Surrogate-model predictions

crystal & space group & system & functional & remark & result \\
\hline
3C-SiC & F-43m & Nb replacing a Si atom beside a Cl atom occupying a Si site & ML-predicted HSE06 & - & binding energy for all-neutral constituents 1.16 eV \\
HfO2 & Pca21 & C_O-Mn_Hf pair & estimated HSE06 & shallow levels aren't counted & charge transition level (+5/+4) below the conduction band minimum 4.02 eV \\
monoclinic ZrO2 & P21/c & N interstitial beside Ba on the Zr site & estimated HSE06 & shallow levels aren't counted & position of the +3/+2 level above the VBM 0.99 eV \\
alpha-Al2O3 & R-3c & As on O's site next to interstitial Cu & ML-HSE06 & - & binding energy for As_O(0) + Cu_i(+1) → As_O–Cu_i(+1) 1.07 eV \\